Ca2Pt3Si in Pmm2
functional: ML-r²SCAN+rVV10
total magnetic moment per atom: 0.000 μ_B/atom